Learned estimates of DFT results (not simulated directly)

Zr₃Ti₃MnSb₂ (Cm, #8) by ML-r2SCAN+rVV10 -> interband ε2 (1 eV) 34.0
Zr₂InAl₅ (Pbam, #55) by ML-DFT-r2SCAN -> reflectance (650 nm) 46.9 %